Estimates, from a fitted model

# ML-estimated electron effective mass [m₀]; ML-estimated melting temperature [kelvin]; ML-estimated Debye temperature [K]
S0.96Se0.04 1.1, 360, 182
AgP4Rb4S20Y5 1.6, 1200, 238
Sr0.9La0.1SnO3 0.37, 2100, 505
Te0.05C0.95 1.3, 1700, 666
TaNi3Br6Cl5 6.7, 720, 153
AlP0.32As0.68 0.37, 2100, 423
Tc0.6Re1.4O7 3.4, 600, 221
MgSnAs2 0.08, 1100, 265
BiBr0.1I0.9 0.18, 620, 103
GaAs0.32Sb0.68 0.039, 1100, 291
K7NbN4 0.40, 990, 259
LiAlTi2Te6 0.72, 1100, 193
In0.03Ga0.97As 0.055, 1400, 338
CdB2S4 0.70, 1100, 336
KSbSeI2 0.41, 690, 129
CoSb2.98Te0.02 0.54, 1100, 307
Cd1.45In1.1Sn0.45O3.96S0.04 0.20, 1700, 363
Sr3N2 (Ia-3) 0.25, 1500, 287
La1.152Y0.048Ba2.7IrO7.35 1.1, 2100, 314
SnO1.5Br0.5 0.36, 1200, 267
Bi(InS2)3 0.43, 1200, 224
MnAs2S4 0.8, 790, 213
RuS1.87Se0.08 0.42, 1800, 532
CdBi2Se4 0.16, 1000, 171
BeGa2Se4 0.25, 1400, 291
SrTi3V6SiO24 2.8, 1400, 465